Estimates for ideal, clean interfaces

estimated r2SCAN+rVV10 gives P21/m ZrTe3(001) on Pmmn Cu3Sn(021) an ideal work of separation of 0.73 J m⁻².
estimated r2SCAN+rVV10 gives bcc Ta(111)/trigonal Pr2O2Se(0001) (remark: this method failed a lab check: work of separation) an ideal work of separation of 2.2 J m⁻².
estimated r2SCAN+rVV10 predicts that rhombohedral Sr2NI(11-20)/orthorhombic Rb2PtS2(011) has an ideal work of separation of 0.32 J m⁻².
estimated r2SCAN+rVV10 gives cubic BaNbO3(100)/tetragonal AlInP2(001) [zincblende (100)] (remark: this method failed a lab check: work of separation) an ideal work of separation of 1.49 J m⁻².